| crystal | theory | remark | E [GPa] |
|---|---|---|---|
| amorphous Al71Zn29 oxynitride with 16% N | ML-r²SCAN+rVV10 | a learned potential made the glass | 142 |
| amorphous Si69Mg31 oxynitride with 69% N | ML-r²SCAN+rVV10 | a learned potential made the glass | 181 |
| a-Co0.7Fe0.18Ti0.12 | ML-r2SCAN meta-GGA | a learned potential made the glass; the modulus is about 15% above a fully relaxed glass's | 154 |
| melt-quenched amorphous Al0.8Nb0.14Sc0.06O1.64 | ML-r²SCAN+rVV10 | a learned potential made the glass | 148 |